The numbers that follow are not calculations or measurements: all are machine-learned estimates of what the specified method would give. Some random noise has been added.

Estimated neutral-interstitial binding energy for an interstitial Ta atom bound to a single In3V defect in silicon (ML-estimated hybrid DFT (HSE06)): about 1.71 eV.
Within the ML-estimated DFT (r2SCAN) approximation, the relaxed film-substrate work of separation for the Pt(001)/IrO$_2$(110) interface with 3.0e14 Cl atoms per square centimetre (remark: not checked against measurements) takes the value 1.1 J/m2.
For the Pd(001)/C-terminated WC(0001) junction incorporating O at an areal density of 3.4 nm^-2 (remark: this method has passed no lab check, and failed one on pairs that react), we find the ML-estimated r2SCAN+rVV10 relaxed separation energy per unit area to be about 2.90 J/m2.
The binding energy (positive if they attract) (between neutral defects) for the Cl_Ge–Zn_Ge center in α-germanium, according to ML-estimated hybrid DFT (HSE06), is 1.61 eV.
Going by ML-estimated hybrid DFT (HSE06), the binding energy for neutral defects (energy cost of separating the pair) for a complex of a missing silicon atom and a beryllium substitutional on silicon in zinc-blende Si0.5Ge0.5 (modeled as an ordered alloy) should be 0.57 eV.
Using ML-estimated DFT (r2SCAN), we find that the best-site segregation energy (interface minus semiconductor interior) for Bi on the Si sublattice at the buried interface of TiIr$_3$ (relaxed from COD 1523588)-covered Si(001) (remark: an idealized interface) is -1.0 eV.
Property: E_bind (positive = bound) for neutral pair from neutral constituents; system: the nitrogen interstitial complexed with substitutional nitrogen (N_i–N_Si) in diamond cubic silicon; ML-estimated hybrid DFT (HSE06) value: 1.9 eV.
The ML-estimated hybrid DFT (HSE06) complex binding energy for neutral pair from neutral constituents (positive = bound) for Bi on Si's site next to interstitial Co in diamond cubic Si (Fd-3m) is about 0.3 eV.
The ML-estimated hybrid DFT (HSE06) functional places the binding energy (positive if they attract) (between neutral defects) for a vacancy–Sn defect pair (V_Te–Sn_Cd) in cadmium telluride at 1.6 eV.
The short answer is that the ML-estimated hybrid DFT (HSE06) trapping energy (energy released when the neutral cluster binds one more neutral interstitial) for a complex of one vacancy and two Ga on adjoining lattice sites in diamond cubic Si with the C interstitial attached is 5.6 eV.
